Q: What does ML-r2SCAN give for Fe2Co7 [P-62m]?
A: The energy of formation is 0.02 eV per atom.

Task: estimate the ML model of the study of adsorption in HSE06+D4 (starting from r²SCAN's structures) result for the (10-11) surface of ReAu11Bi6Sb12F6 [P-3].
Answer: adsorption energy of COOH by HSE06+D4 -1.08 eV